Machine-learning estimates, not calculations

Pm-3m LaPb3(100) covered by Fm-3m Au(111) was studied in ML-predicted r2SCAN+rVV10, where its work of separation equals 2.09 J/m2.

P6_3/mcm Hf5Si3(0001) covered by P6_3/mmc Ti2GaC(0001) was studied in ML-predicted r2SCAN+rVV10, where its work of separation equals 4.31 J/m2.

Within ML-predicted r2SCAN+rVV10, I4/mcm Nb5Si3(110) covered by I4/mcm Ta5Si3(110) is found to have a work of separation of 6.03 J/m2.

Within ML-predicted r2SCAN+rVV10, P4_2/nmc HfO2(101) covered by P6_3/mmc Li3P(0001) is found to have a work of separation of 0.8 J/m2.

I4_1/amd TbPO4(110) covered by Fm-3m Pd(100) was studied in ML-predicted r2SCAN+rVV10 (remark: this method failed a lab check: work of separation), where its work of separation equals 0.94 J/m2.

P21/c MoO2(10-1) on Fm-3m Mg2Sn(111) was studied in ML-predicted r2SCAN+rVV10 (remark: this method failed a lab check: work of separation), where its work of separation equals 1.42 J/m2.

Fm-3m Cs2SnCl6(100) covered by Pm-3m Ni3Si(100) was studied in ML-predicted r2SCAN+rVV10 (remark: this method failed a lab check: work of separation), where its work of separation equals 0.44 J/m2.

F-43m LiZnP(110) on Fm-3m HoN(100) was studied in ML-predicted r2SCAN+rVV10, where its work of separation equals 0.88 J/m2.

I4/mmm Ba2SnO4(001) covered by Pm-3m TmAu(110) was studied in ML-predicted r2SCAN+rVV10 (remark: this method failed a lab check: work of separation), where its work of separation equals 1.03 J/m2.

Pnma Ru4Si3(001) covered by Pnnm NiSb2(010) was studied in ML-predicted r2SCAN+rVV10, where its work of separation equals 2.94 J/m2.

Within ML-predicted r2SCAN+rVV10, Pnma YScO3(001) covered by P-42_1c Pd4Se(100) (remark: this method failed a lab check: work of separation) is found to have a work of separation of 1.6 J/m2.

Within ML-predicted r2SCAN+rVV10, I4/mcm W5Si3(110) covered by Cmcm BaPd(010) is found to have a work of separation of 1.74 J/m2.

Within ML-predicted r2SCAN+rVV10, C2/m Ni3Sn4(001) covered by P-3m1 Ti2O(10-10) is found to have a work of separation of 3.68 J/m2.

Within ML-predicted r2SCAN+rVV10, I-42m Cu2CdGeSe4(001) covered by P4/nmm LaSF(001) is found to have a work of separation of 0.8 J/m2.

Fd-3m NdMg2(100) on Fm-3m RbH(110) was studied in ML-predicted r2SCAN+rVV10 (remark: this method failed a lab check: work of separation), where its work of separation equals 0.87 J/m2.

Fm-3m TaN(100) covered by R32 Ni3S2(10-11) was studied in ML-predicted r2SCAN+rVV10, where its work of separation equals 1.81 J/m2.

Fd-3m LaMg2(111) covered by P-3m1 PtSe2(0001) was studied in ML-predicted r2SCAN+rVV10, where its work of separation equals 2.01 J/m2.

P6_3/mmc Hf(10-10) covered by I-42m V3S(110) was studied in ML-predicted r2SCAN+rVV10, where its work of separation equals 3.77 J/m2.

R-3 MgTiO3(0001) covered by I4/m Ti5Te4(110) was studied in ML-predicted r2SCAN+rVV10 (remark: this method failed a lab check: work of separation), where its work of separation equals 0.58 J/m2.

Within ML-predicted r2SCAN+rVV10, Pm-3m HoTl(100) on P63/mmc WS2(0001) (remark: this method failed a lab check: work of separation) is found to have a work of separation of 1.63 J/m2.

Within ML-predicted r2SCAN+rVV10, I4/mmm Ba2ZrO4(001) covered by Pnma TiB(001) (remark: this method failed a lab check: work of separation) is found to have a work of separation of 1.59 J/m2.

Pnma CaTiO3(100) covered by Pm-3m NbRh3(100) was studied in ML-predicted r2SCAN+rVV10 (remark: this method failed a lab check: work of separation), where its work of separation equals 1.98 J/m2.

Fm-3m HfN(100) on F-43m ScPdSb(100) was studied in ML-predicted r2SCAN+rVV10 (remark: this method failed a lab check: work of separation), where its work of separation equals 1.93 J/m2.

Within ML-predicted r2SCAN+rVV10, Fm-3m MgSe(100) covered by Pna2_1 CdP2(100) is found to have a work of separation of 0.46 J/m2.